Learned estimates of DFT results for real and hypothetical materials (not calculations):

When Ni₂Te₂S₅ (C2/m, monoclinic) is calculated with ML-r2SCAN+rVV10, the interband part of Im ε(ω) at a photon energy of 0.5 eV is 26.1. When W2GaSi (P21/m) is calculated with ML-r2SCAN, the worst-axis resistivity scaling figure of merit ρ0 × λ is 24.2 ×10⁻¹⁶ Ω m².